{"formula": "Mg₂CuO₃", "sg": "P4/nmm", "xc": "ML-r2SCAN+U", "modulus of elasticity in shear [GPa]": 99}
{"formula": "CsFeTe2", "sg": "P-3m1", "xc": "ML-r2SCAN+rVV10", "modulus of elasticity in shear [GPa]": 10.2}
{"formula": "ScGeTe₃", "sg": "C2/m", "xc": "ML-r2SCAN+rVV10", "modulus of elasticity in shear [GPa]": 15.3}
{"formula": "Sn₃RbP₃", "sg": "Pmc2₁", "xc": "ML-r²SCAN", "modulus of elasticity in shear [GPa]": 14.8}
{"formula": "SnMg₃K₈Cl₁₆", "sg": "C2/m", "xc": "ML-r2SCAN+rVV10", "modulus of elasticity in shear [GPa]": 12.1}
{"formula": "ZrKSO₂", "sg": "Pbcn", "xc": "ML-r2SCAN+U+rVV10", "modulus of elasticity in shear [GPa]": 27.9}
{"formula": "YBO₂Te", "sg": "Cmc2₁", "xc": "ML-r²SCAN", "modulus of elasticity in shear [GPa]": 19.5}
{"formula": "SnRh₂Sc", "sg": "Fm3̄m", "xc": "ML-r²SCAN", "modulus of elasticity in shear [GPa]": 51}
{"formula": "Co₅NiO₁₂", "sg": "P1̄", "xc": "ML-r²SCAN", "modulus of elasticity in shear [GPa]": 46.7}
{"formula": "Ti₂Zr₂HfCeBa₆S₁₈", "sg": "Cm", "xc": "ML-r2SCAN+rVV10", "modulus of elasticity in shear [GPa]": 29.7}
{"formula": "Rh₂CuRb₃", "sg": "R3̄c", "xc": "ML-r2SCAN+rVV10", "modulus of elasticity in shear [GPa]": 8.9}
{"formula": "PtPd₇Co₁₆", "sg": "I4̄m2", "xc": "ML-r²SCAN", "modulus of elasticity in shear [GPa]": 76}
{"formula": "Li2CaAl2SiO4(AsO4)2", "sg": "I41/acd", "xc": "ML-r²SCAN", "modulus of elasticity in shear [GPa]": 84}
{"formula": "AuZrSc", "sg": "Cmcm", "xc": "ML-r²SCAN", "modulus of elasticity in shear [GPa]": 44.3}
{"formula": "W₂Cs₆O₉", "sg": "Fm3̄m", "xc": "ML-r²SCAN", "modulus of elasticity in shear [GPa]": 6.5}
{"formula": "Co₃Sc₄Y₂Si₆", "sg": "P6₃/mmc", "xc": "ML-r²SCAN", "modulus of elasticity in shear [GPa]": 78}